Properties predicted by machine learning (not first-principles results).

[ML-r²SCAN, quasi-harmonic to first order] cubic Laves phase Ni2Zr: r²SCAN orientation-averaged coefficient of linear thermal expansion at room temperature = 10.3 ×10⁻⁶ K⁻¹
[ML-r²SCAN+U] Sr4Mn4IrW3O24 (space group R3): direction-averaged coefficient of linear thermal expansion (CLTE) at room temperature = 7.0 ×10⁻⁶ K⁻¹
[ML-r²SCAN, quasi-harmonic to first order] N2SrZn2 (space group I4/mcm): r²SCAN orientation-averaged coefficient of linear thermal expansion at room temperature = 12.6 ×10⁻⁶ K⁻¹
[ML-DFT-r2SCAN] Ca3O8PtSr3 (space group I4_1/amd): direction-averaged coefficient of linear thermal expansion (CLTE) at room temperature = 11.4 ×10⁻⁶ K⁻¹
[ML-r²SCAN, quasi-harmonic to first order] KEu2Cd2Sb3 (space group Pnma): r²SCAN orientation-averaged coefficient of linear thermal expansion at room temperature = 17.9 ×10⁻⁶ K⁻¹
[ML-r²SCAN, quasi-harmonic to first order] CoAl3 (space group P63/mmc): r²SCAN orientation-averaged coefficient of linear thermal expansion at room temperature = 10.4 ×10⁻⁶ K⁻¹
[ML-r²SCAN+rVV10] BS (boron monosulfide) (space group P-3m1): direction-averaged coefficient of linear thermal expansion (CLTE) at room temperature = 6.8 ×10⁻⁶ K⁻¹
[ML-r²SCAN, quasi-harmonic to first order] LaVN (space group P4/nmm): r²SCAN orientation-averaged coefficient of linear thermal expansion at room temperature = 7.8 ×10⁻⁶ K⁻¹
[ML-r²SCAN, quasi-harmonic to first order] Ga13Pd7V3 (space group P2/c): r²SCAN orientation-averaged coefficient of linear thermal expansion at room temperature = 13.7 ×10⁻⁶ K⁻¹
[ML-DFT-r2SCAN] Hf4Pb3Ti2 (space group P4): direction-averaged coefficient of linear thermal expansion (CLTE) at room temperature = 9.7 ×10⁻⁶ K⁻¹
[ML-DFT-r2SCAN] ordered In0.25Ga0.75N (space group Cm): direction-averaged coefficient of linear thermal expansion (CLTE) at room temperature = 4.0 ×10⁻⁶ K⁻¹
[ML-DFT-r2SCAN] CrN (chromium mononitride) (space group Fm-3m): direction-averaged coefficient of linear thermal expansion (CLTE) at room temperature = 5.6 ×10⁻⁶ K⁻¹